Approximate values: calculated results with some random noise added.

The binding energy (positive if they attract) (Mo_W(0) + N_S(0) → Mo_W–N_S(0)) that approximate HSE assigns to a nitrogen–molybdenum defect pair (N_S–Mo_W) in 2H-tungsten disulphide is 0.01 eV.
Based on approximate r²SCAN, the binding energy (positive if they attract) (S_O(+2) + F_i(0) → S_O–F_i(+2)) for a fluorine–sulfur defect pair (F_i–S_O) in monoclinic hafnium dioxide (remark: S_O–F_i can rearrange into a lower defect; the host may rearrange around F_i(0); F_i can rearrange into a lower defect) is estimated at about 2.2 eV.
The value we adopt for the approximate r²SCAN binding energy (positive if they attract) (P_C(+1) + C_i(0) → P_C–C_i(+1)) of a carbon–phosphorus defect pair (C_i–P_C) in 4H-carborundum is about 0.2 eV.
Question: For a vacancy–zirconium defect pair (V_O–Zr_La) in hexagonal lanthanum(III) oxide (P-3m1), what is the binding energy (positive if they attract) (Zr_La(+1) + v_O(+2) → Zr_La–v_O(+3)) in approximate HSE? Answer: 0.09 eV.
